Estimated by a model fitted to DFT

## P6_3/mcm Sc5Ge3(10-10)/I4/mmm BaO2(001)
ML-r2SCAN+rVV10 results
remark: this method failed a lab check: work of separation
work of separation: 5.77 J/m²

## Fd-3m Si(111)/C2/m Ga2O3(100)
ML-r2SCAN+rVV10 results
work of separation: 1.06 J/m²

## Fm-3m NbC(100) on P42/mnm TaO2(100)
ML-r2SCAN+rVV10 results
work of separation: 0.84 J/m²

## Pm-3m NdZn(100)/R3m InSe(0001)
ML-r2SCAN+rVV10 results
remark: this method failed a lab check: work of separation
work of separation: 1.75 J/m²

## P6_3/mmc Ta4AlC3(0001)/P6_3/mmc CaIn2P2(0001)
ML-r2SCAN+rVV10 results
remark: this method failed a lab check: work of separation
work of separation: 2.68 J/m²

## Pm-3m ScRh3(111)/Fm-3m NiSi2(111)
ML-r2SCAN+rVV10 results
work of separation: 3.99 J/m²

## Pm-3m ThRh3(100)/Pnma Cr3C2(101)
ML-r2SCAN+rVV10 results
work of separation: 4.24 J/m²

## P-6m2 MoP(0001)/Fm-3m HfC(100)
ML-r2SCAN+rVV10 results
work of separation: 3.86 J/m²

## Fm-3m Rh(111)/Fm-3m InTe(110)
ML-r2SCAN+rVV10 results
work of separation: 2.17 J/m²

## Fm-3m Pd(100) on I4/m Nb21S8(110)
ML-r2SCAN+rVV10 results
work of separation: 4.71 J/m²

## Fm-3m Pt(111)/I4/mcm Hf2Ge(112)
ML-r2SCAN+rVV10 results
work of separation: 5.92 J/m²

## MgCO3(10−14) (calcite structure)–Pd(111) interface
ML-r2SCAN+rVV10 results
remark: this method failed a lab check: a work of adhesion's change between two substrates
work of separation: 0.66 J/m²

## Fd-3m YNi2(111)/R-3 ZnGeO3(0001)
ML-r2SCAN+rVV10 results
remark: this method failed a lab check: work of separation
work of separation: 3.28 J/m²

## P63/mmc Cr2AlC(0001) on P-31c Ti6O(10-10)
ML-r2SCAN+rVV10 results
work of separation: 4.55 J/m²

## I4/mmm Pt2Si(100)/P31c Ge3N4(10-10)
ML-r2SCAN+rVV10 results
remark: this method failed a lab check: work of separation
work of separation: 2.6 J/m²

## Fd-3m MgCu2(111) on Imm2 Cu2GeTe3(010)
ML-r2SCAN+rVV10 results
work of separation: 1.35 J/m²

## P63mc MoN(10-10) on Pnma SrZrO3(001)
ML-r2SCAN+rVV10 results
remark: this method failed a lab check: work of separation
work of separation: 2.13 J/m²

## Im-3m V(110)/R-3m LaCuO2(01-12)
ML-r2SCAN+rVV10 results
remark: this method failed a lab check: work of separation
work of separation: 2.78 J/m²

## P6/mmm MgB2(10-11) on Pm-3m TiRu(110)
ML-r2SCAN+rVV10 results
work of separation: 4.14 J/m²

## Im-3m Mo(111) on Pmmn RuB2(100)
ML-r2SCAN+rVV10 results
work of separation: 4.56 J/m²

## Pnma Co2Si(101) on P63/mmc Os(0001)
ML-r2SCAN+rVV10 results
work of separation: 5.27 J/m²

## C2/c Pd5B2(100)/Fd-3m LaPt2(111)
ML-r2SCAN+rVV10 results
work of separation: 3.45 J/m²

## Cmcm ZrSi2(010) on I-42d AgAlTe2(110)
ML-r2SCAN+rVV10 results
remark: this method failed a lab check: work of separation
work of separation: 1.58 J/m²

## P6_3/mmc Tc(0001)/Cmcm TiSi2(010)
ML-r2SCAN+rVV10 results
work of separation: 4.55 J/m²

## Pm-3m HfRu(100) on Pa-3 PdSb2(110)
ML-r2SCAN+rVV10 results
work of separation: 3.39 J/m²

## GeO2(0001) (quartz structure)–Au(001) interface
ML-r2SCAN+rVV10 results
remark: this method failed a lab check: a work of adhesion's change between two substrates
work of separation: 0.43 J/m²

## Pnma CoB(001)/P6_3/mmc K3Sb(0001)
ML-r2SCAN+rVV10 results
remark: this method failed a lab check: work of separation
work of separation: 1.2 J/m²

## Cmcm TiSi2(010)/Ia-3 In2O3(100)
ML-r2SCAN+rVV10 results
remark: this method failed a lab check: work of separation
work of separation: 2.49 J/m²

## Pm-3m TlBr(110) on R-3m RbSmS2(0001)
ML-r2SCAN+rVV10 results
work of separation: 0.31 J/m²

## Fd-3m HfMo2(100)/Pm-3m TmMg(100)
ML-r2SCAN+rVV10 results
work of separation: 4.05 J/m²

## P21/c Ba2Bi2O5(100) on Pnma GeSe(100)
ML-r2SCAN+rVV10 results
work of separation: 0.54 J/m²

## Ti-terminated Ti3SiC2(0001) (312 MAX structure)–Fe(110) interface
ML-r2SCAN+rVV10 results
remark: this method has passed no lab check, and failed one on pairs that react
work of separation: 4.69 J/m²